Predictions of a model fitted to DFT for known or invented materials:

- AgNbO3/Ca0.5Pb0.5Sn0.75Ge0.25O3 heterostructure, (001) orientation, at the in-plane lattice constant of LaScO3: an ML model of a dielectric-dependent hybrid with spin–orbit coupling (remark: this method failed a lab check) conduction band offset Ec(Ca0.5Pb0.5Sn0.75Ge0.25O3) − Ec(AgNbO3) 0.67 eV
- SrHfxSn1−xO3 (x = 0.75)/PbSnO3 heterostructure, (001) orientation, at the in-plane lattice constant of BaTiO3: an ML model of a dielectric-dependent hybrid with spin–orbit coupling (remark: this method failed a lab check) conduction band offset Ec(PbSnO3) − Ec(SrHf0.75Sn0.25O3) -2.54 eV
- β-AlxIn1−xGaO3 (x = 0.5)/β-(AlxGa1−x)2O3 (x = 0.375) heterostructure, (−201) orientation, at the in-plane lattice constant of β-Ga2O3: an ML model of a dielectric-dependent hybrid with spin–orbit coupling (remark: this method failed a lab check) conduction band offset Ec(β-Al0.75Ga1.25O3) − Ec(β-Al0.5In0.5GaO3) 0.48 eV
- PbHfxGe1−xO3 (x = 0.75)/Ba0.5Pb0.5Sn0.25Ti0.75O3 heterostructure, (001) orientation, at the in-plane lattice constant of PrScO3: an ML model of a dielectric-dependent hybrid with spin–orbit coupling (remark: this method failed a lab check) conduction band offset Ec(Ba0.5Pb0.5Sn0.25Ti0.75O3) − Ec(PbHf0.75Ge0.25O3) -0.72 eV
- SrHfxTi1−xO3 (x = 0.75)/BaTiO3 heterostructure, (001) orientation, at the in-plane lattice constant of Ba0.5Sr0.5TiO3: an ML model of a dielectric-dependent hybrid with spin–orbit coupling (remark: this method failed a lab check) conduction band offset Ec(BaTiO3) − Ec(SrHf0.75Ti0.25O3) -1.10 eV
- LaScO3/PbHfxTi1−xO3 (x = 0.25) heterostructure, (001) orientation, at the in-plane lattice constant of SrTiO3: an ML model of a dielectric-dependent hybrid with spin–orbit coupling (remark: this method failed a lab check) conduction band offset Ec(PbHf0.25Ti0.75O3) − Ec(LaScO3) -2.83 eV
- SrHfO3/CaxPb1−xSnO3 (x = 0.5) heterostructure, (001) orientation, at the in-plane lattice constant of PbSn0.5Ti0.5O3: an ML model of a dielectric-dependent hybrid with spin–orbit coupling (remark: this method failed a lab check) conduction band offset Ec(Ca0.5Pb0.5SnO3) − Ec(SrHfO3) -1.87 eV
- CaSnO3/SrTiO3 heterostructure, (001) orientation, at the in-plane lattice constant of LaScO3: an ML model of a dielectric-dependent hybrid with spin–orbit coupling (remark: this method failed a lab check) conduction band offset Ec(SrTiO3) − Ec(CaSnO3) -0.19 eV
- KTaxNb1−xO3 (x = 0.5)/K0.5Ag0.5Ta0.5Sb0.5O3 heterostructure, (001) orientation, at the in-plane lattice constant of NaNbO3: an ML model of a dielectric-dependent hybrid with spin–orbit coupling (remark: this method failed a lab check) conduction band offset Ec(K0.5Ag0.5Ta0.5Sb0.5O3) − Ec(KTa0.5Nb0.5O3) 1.47 eV
- β-Al0.5In0.25Ga1.25O3/β-AlInxGa1−xO3 (x = 0.25) heterostructure, (−201) orientation, at the in-plane lattice constant of β-Al0.5Ga1.5O3: an ML model of a dielectric-dependent hybrid with spin–orbit coupling (remark: this method failed a lab check) conduction band offset Ec(β-AlIn0.25Ga0.75O3) − Ec(β-Al0.5In0.25Ga1.25O3) 0.37 eV
- Ca0.5Pb0.5Zr0.75Sn0.25O3/BaSnO3 heterostructure, (001) orientation, at the in-plane lattice constant of AgTaO3: an ML model of a dielectric-dependent hybrid with spin–orbit coupling (remark: this method failed a lab check) conduction band offset Ec(BaSnO3) − Ec(Ca0.5Pb0.5Zr0.75Sn0.25O3) -2.46 eV
- SrSnO3/K0.5Na0.5NbO3 on K0.5Ag0.5Ta0.75Sb0.25O3(001): an ML model of a dielectric-dependent hybrid with spin–orbit coupling (remark: this method failed a lab check) conduction band offset Ec(K0.5Na0.5NbO3) − Ec(SrSnO3) -0.85 eV
- β-(InxGa1−x)2O3 (x = 0.25)/β-(AlxGa1−x)2O3 (x = 0.125) heterostructure, (010) orientation, at the in-plane lattice constant of β-Al0.75Ga1.25O3: an ML model of a dielectric-dependent hybrid with spin–orbit coupling (remark: this method failed a lab check) conduction band offset Ec(β-Al0.25Ga1.75O3) − Ec(β-In0.5Ga1.5O3) 0.84 eV
- β-AlGaO3/β-AlIn0.5Ga0.5O3 on β-Al0.5Ga1.5O3(001): an ML model of a dielectric-dependent hybrid with spin–orbit coupling (remark: this method failed a lab check) conduction band offset Ec(β-AlIn0.5Ga0.5O3) − Ec(β-AlGaO3) -0.85 eV
- NaSbO3/NaTaxNb1−xO3 (x = 0.75) heterostructure, (001) orientation, at the in-plane lattice constant of NdGaO3: an ML model of a dielectric-dependent hybrid with spin–orbit coupling (remark: this method failed a lab check) conduction band offset Ec(NaTa0.75Nb0.25O3) − Ec(NaSbO3) 1.12 eV
- β-In0.25Ga1.75O3/β-Al1.25In0.5Ga0.25O3 on β-Al0.5Ga1.5O3(001): an ML model of a dielectric-dependent hybrid with spin–orbit coupling (remark: this method failed a lab check) conduction band offset Ec(β-Al1.25In0.5Ga0.25O3) − Ec(β-In0.25Ga1.75O3) 0.59 eV
- PbHfxSn1−xO3 (x = 0.5)/PbTiO3 heterostructure, (001) orientation, at the in-plane lattice constant of PrScO3: an ML model of a dielectric-dependent hybrid with spin–orbit coupling (remark: this method failed a lab check) conduction band offset Ec(PbTiO3) − Ec(PbHf0.5Sn0.5O3) -0.64 eV
- β-Al1.25In0.5Ga0.25O3/β-(AlxGa1−x)2O3 (x = 0.25) heterostructure, (001) orientation, at the in-plane lattice constant of β-Al1.25In0.5Ga0.25O3: an ML model of a dielectric-dependent hybrid with spin–orbit coupling (remark: this method failed a lab check) conduction band offset Ec(β-Al0.5Ga1.5O3) − Ec(β-Al1.25In0.5Ga0.25O3) -0.09 eV
- β-Al1.5In0.25Ga0.25O3/β-Al0.75Ga1.25O3 on β-Al1.25Ga0.75O3(001): an ML model of a dielectric-dependent hybrid with spin–orbit coupling (remark: this method failed a lab check) conduction band offset Ec(β-Al0.75Ga1.25O3) − Ec(β-Al1.5In0.25Ga0.25O3) -0.17 eV
- CaxPb1−xTiO3 (x = 0.5)/KTaO3 heterostructure, (001) orientation, at the in-plane lattice constant of SrSnO3: an ML model of a dielectric-dependent hybrid with spin–orbit coupling (remark: this method failed a lab check) conduction band offset Ec(KTaO3) − Ec(Ca0.5Pb0.5TiO3) 0.16 eV
- LaGaO3/KxAg1−xNbO3 (x = 0.5) heterostructure, (001) orientation, at the in-plane lattice constant of SrTiO3: an ML model of a dielectric-dependent hybrid with spin–orbit coupling (remark: this method failed a lab check) conduction band offset Ec(K0.5Ag0.5NbO3) − Ec(LaGaO3) -2.66 eV
- SrHfxTi1−xO3 (x = 0.5)/KNbO3 heterostructure, (001) orientation, at the in-plane lattice constant of LaScO3: an ML model of a dielectric-dependent hybrid with spin–orbit coupling (remark: this method failed a lab check) conduction band offset Ec(KNbO3) − Ec(SrHf0.5Ti0.5O3) -1.50 eV
- Ba0.5Sr0.5TiO3/LaScO3 on BaSn0.5Ge0.5O3(001): an ML model of a dielectric-dependent hybrid with spin–orbit coupling (remark: this method failed a lab check) conduction band offset Ec(LaScO3) − Ec(Ba0.5Sr0.5TiO3) 2.65 eV
- SrTiO3/PbSn0.5Ti0.5O3 on BiAlO3(001): an ML model of a dielectric-dependent hybrid with spin–orbit coupling (remark: this method failed a lab check) conduction band offset Ec(PbSn0.5Ti0.5O3) − Ec(SrTiO3) 0.38 eV